Machine-learning estimates, not calculations

tetragonal SrTiO3 (I4/mcm), Cu on Ti's site next to Sn on Ti's site; surrogate HSE06 (remark: shallow levels aren't counted); 0/-1 thermodynamic level (from VBM): 0.58 eV
ferroelectric orthorhombic HfO2, O on Hf's site next to P on Hf's site; estimated HSE06 (remark: shallow levels aren't counted); transition level above valence band (-5/-7): 5.58 eV
zircon, ZrSiO4, interstitial Pd, q = +1; surrogate r2SCAN; migration energy: 0.39 eV
β-Si3N4, nearest-neighbor pair of tin at a silicon site and substitutional boron on the silicon sublattice; ML-predicted HSE06; defect-pair binding energy for B_Si(0) + Sn_Si(0) → B_Si–Sn_Si(0): 0.32 eV
Y3Al5O12 (Ia-3d), interstitial Sb atoms [+5], garnet; estimated HSE06; hopping barrier for long-range diffusion: 2.11 eV
C-type Y2O3, Hf replacing an Y atom next to Mg replacing an Y atom; ML-predicted HSE06 (remark: shallow levels aren't counted); transition level above valence band (0/-1): 5.4 eV
bulk 2H-WSe2, complex of gallium in place of one tungsten atom and a Cl_i interstitial; estimated HSE06; binding energy of the pair in charge state 0: 1.03 eV
germanium, nearest-neighbour configuration of substitutional Sb on the Ge site and one Mg atom in place of a host Ge atom; estimated HSE06; neutral complex dissociation energy: 1.56 eV
In2O3 (Ia-3), N migration by the interstitial mechanism, bixbyite, charge -3; estimated r2SCAN; migration energy: 2.09 eV
GaP (F-43m), N migration by the interstitial mechanism, zinc-blende, charge 0; ML-estimated r2SCAN; rate-limiting migration barrier: 1.33 eV
wurtzite AlN (P63mc), Be at an interstitial site directly beside B on the Al sublattice; estimated HSE06; reaction energy gain for B_Al(0) + Be_i(0) → B_Al–Be_i(0): 1.2 eV
silicon, nearest-neighbour configuration of substitutional Y on the Si site and one Fe atom in an interstitial position; ML-HSE06 (remark: shallow levels aren't counted); thermodynamic charge transition level (+2/+1) from the valence band: 0 eV
rock-salt MgO, Al on Mg's site next to Zn on Mg's site; estimated HSE06; complex binding energy, Al_Mg(+1) + Zn_Mg(-1) → Al_Mg–Zn_Mg(0): 0.54 eV
α-aluminium oxide (R-3c), pair made of a hydrogen interstitial and a vanadium interstitial; surrogate HSE06 hybrid DFT; association energy (H$_{\mathrm{i}}^{×}$ + vanadium$_{\mathrm{i}}^{•}$ → (H$_{\mathrm{i}}$-vanadium$_{\mathrm{i}}$)$^{•}$, energy cost of separating the pair): 1.89 eV
rhombohedral LaAlO3, nearest-neighbor pair of Si on the Al site and substitutional Sc on the La sublattice; ML-HSE06; complex binding energy with E_F at the valence band's top: -0.07 eV
zinc-blende GaAs (F-43m), single Co interstitial adjacent to the Co_i defect; ML-HSE06; binding energy (positive if they attract) (between neutral defects): -0.04 eV